orthorhombic calcium magnesium nitride (Ca₂MgN₂) [Cmc2₁] (300 K) was studied in ML-r²SCAN, where its κL (isotopically pure) equals 8.1 W/(m·K). Within ML-r2SCAN+D4, trigonal BiTeBr [P3m1] is found to have a κL (avg., isotopically pure, 300 K, r2SCAN-BTE) of 2.17 W/(m·K). CdZnS2 [I-42d] (temperature: 300) was studied in ML-r2SCAN+rVV10, where its κL (avg., isotopically pure, 300 K, r2SCAN-BTE) equals 10.6 W/(m·K). Within ML-r²SCAN, orthorhombic Li₂BeGeS₄ [Pmn2₁] (300 K) is found to have a κL (isotopically pure) of 12.4 W/(m·K). orthorhombic Ca₄AsNTe [Cmcm] (300 K) was studied in ML-r2SCAN+rVV10, where its κL (isotopically pure) equals 2.82 W/(m·K). orthorhombic lanthanum gallium niobium oxide (La₂GaNbO₇) [Imma] (300 K) was studied in ML-r²SCAN, where its κL (isotopically pure) equals 2.27 W/(m·K). trigonal yttrium thallium sulfide (YTl₃S₃) [P3̄1m] (300 K) was studied in ML-r²SCAN, where its κL (isotopically pure) equals 0.78 W/(m·K). Within ML-r2SCAN+rVV10, monoclinic lead lanthanum bromide (PbLa₂Br₈) [C2/m] (300 K) is found to have a κL (isotopically pure) of 0.65 W/(m·K). Within ML-r²SCAN, LiInSe2 [I-42d] is found to have a κL (avg., isotopically pure, 300 K, r2SCAN-BTE) of 6.8 W/(m·K). triclinic CdBi₃TeO₉ [P1] (300 K) was studied in ML-r²SCAN, where its κL (isotopically pure) equals 1.64 W/(m·K). Within ML-r²SCAN, CaY2Ag2O5 [Cm] (at 300 K) is found to have a κL (isotopically pure) of 6.4 W/(m·K). SrCaGa4O8 [Imm2] was studied in ML-r²SCAN, where its κL (avg., isotopically pure, 300 K, r2SCAN-BTE) equals 1.60 W/(m·K). orthorhombic intermetallic K₂SnBi₄ [Pnma] was studied in ML-r2SCAN+rVV10, where its κL (avg., isotopically pure, 300 K, r2SCAN-BTE) equals 0.48 W/(m·K). orthorhombic potassium radium tin telluride (K₂RaSnTe₄) [Amm2] (300 K) was studied in ML-r2SCAN+rVV10, where its κL (isotopically pure) equals 0.45 W/(m·K). Within ML-r2SCAN+U, monoclinic manganese chromium oxide (Mn₂Cr₃O₁₂) [P2₁/c] (300 K) is found to have a κL (isotopically pure) of 1.97 W/(m·K). Within ML-r2SCAN+rVV10, triclinic ordered NbSe₀.₅S₂.₅ [P1̄] (300 K) is found to have a κL (isotopically pure) of 10.4 W/(m·K). monoclinic strontium silver gold oxide (Sr₂AgAuO₄) [C2/m] (300 K) was studied in ML-r²SCAN, where its κL (isotopically pure) equals 6.2 W/(m·K). Within ML-r²SCAN, orthorhombic Be₂BN₂Cl [Pnma] (300 K) is found to have a κL (isotopically pure) of 18.3 W/(m·K). orthorhombic cesium rubidium scandium phosphide (Cs₂RbScP₂) [Ibam] (300 K) was studied in ML-r2SCAN+rVV10, where its κL (isotopically pure) equals 0.97 W/(m·K). Within ML-r²SCAN, RbAuO2 [Pmmm] (at 300 K) is found to have a κL (isotopically pure) of 9.4 W/(m·K). Within ML-r2SCAN+U, monoclinic barium yttrium tungsten oxide (Ba₂YWO₆) [C2/m] (300 K) is found to have a κL (isotopically pure) of 2.58 W/(m·K). Within ML-r²SCAN, monoclinic radium ytterbium fluoride (RaYb₂F₈) [C2/m] (temperature: 300) is found to have a κL (avg., isotopically pure, 300 K, r2SCAN-BTE) of 2.53 W/(m·K). BaSrTi2O6 [P63/mmc] (at 300 K) was studied in ML-r2SCAN+U, where its κL (isotopically pure) equals 3.05 W/(m·K). Within ML-r2SCAN+rVV10, Ag2MgSnS4 [I-42m] is found to have a κL (avg., isotopically pure, 300 K, r2SCAN-BTE) of 0.90 W/(m·K).